Q: What does ML-r2SCAN+rVV10 give for the zinc gold telluride ZnAuTe2 (I-42d, #122)?
A: The ΔEf is -0.16 eV atom⁻¹.

Q: What does ML-r2SCAN give for non-crystalline Zr-Ge-O (cation ratio Zr:Ge = 51:49) (remark: a learned potential made the glass)?
A: The static dielectric constant is 14.1.